Approximate values from a learned model for known or invented materials:

ML-r2SCAN meta-GGA run on hexagonal Sc6PdBi2 in #189 finished: ħω of the lowest plasmon = 13.9 eV
ML-r2SCAN+rVV10 with HSE06 band edges run on cubic titanium nitride (100) on a tetragonal KGa3(112) substrate (remark: this method failed a lab check) finished: Schottky barrier Φ_p = 0.09 eV